Surrogate-model predictions

compound	functional	remark	work of separation W_sep [J m-2]
Fd-3m SrPd2(111) on P-3m1 CaZn2As2(0001)	ML-r2SCAN+rVV10	this method failed a lab check: work of separation	1.48
UO2F2(0001) on an Ar(111) substrate	ML-r2SCAN+rVV10	-	0.13
AgCl(110) on a CaZrO3(100) substrate	ML-r2SCAN+rVV10	-	1.24
TiB2(0001) on a Pb(111) substrate	ML-r2SCAN+rVV10	-	2.79
Ta3Al2C(110) on a Cu6Sn5(100) substrate	ML-r2SCAN+rVV10	-	3.07
Co2MnAl(111) on a Co2MnSi(111) substrate	ML-r2SCAN+rVV10	-	6.33
Al(111) on Pt-terminated delafossite-structured PtCoO2(0001)	ML-r2SCAN+rVV10	this method has passed no lab check, and failed one on pairs that react	5.79
TaNi3(100) on an IrO2(100) substrate	ML-r2SCAN+rVV10	-	3.98
P63/mmc Os(0001) on P63mc AlN(0001)A	ML-r2SCAN+rVV10	this method failed a lab check: work of separation	3.14
CoSi2(111) on a CaMg2Bi2(0001) substrate	ML-r2SCAN+rVV10	this method failed a lab check: work of separation	1.25
K2O(111) on an AlP(110) substrate	ML-r2SCAN+rVV10	-	0.39
ZrTe(10-10) on an YH2(111) substrate	ML-r2SCAN+rVV10	-	0.98
V8N(110) on a Ti(10-10) substrate	ML-r2SCAN+rVV10	-	4.63
P63/mmc Ti2GaN(0001) on R-3 CrI3(0001)	ML-r2SCAN+rVV10	this method failed a lab check: work of separation	1.79
P4/nmm LaOBr(001) on P63/mmc AgCoO2(0001)	ML-r2SCAN+rVV10	-	0.52
YbIn(111) on a TiIr3(100) substrate	ML-r2SCAN+rVV10	-	3.54
Fm-3m Ir(111) on C2/c ZnSiO3(100)	ML-r2SCAN+rVV10	this method failed a lab check: work of separation	1.37
IrGe(001) on a Ni2B(211) substrate	ML-r2SCAN+rVV10	-	3.48
hexagonal CuAlO2(10-10) on a cubic PbTiO3(100) substrate	ML-r2SCAN+rVV10	-	0.99
WSi2(001) on a BaS(100) substrate	ML-r2SCAN+rVV10	this method failed a lab check: work of separation	0.81
ScAlO3(100) on a La2SiO5(10-1) substrate	ML-r2SCAN+rVV10	-	1.61
HfB12(110) on an InAs(110) substrate	ML-r2SCAN+rVV10	this method failed a lab check: work of separation	1.93
Ir3Ge7(110) on a GaSb(110) substrate	ML-r2SCAN+rVV10	this method failed a lab check: work of separation	1.59
HfB2(0001) on a Nb4N5(100) substrate	ML-r2SCAN+rVV10	-	4.34